Estimated by a model fitted to DFT

Compound; Case; Method; Binding energy of the neutral pair [eV]
bulk 2H-MoS2; complex of the Fe-on-Mo substitution and the F interstitial at nearest-neighbour separation; surrogate HSE06; -0.02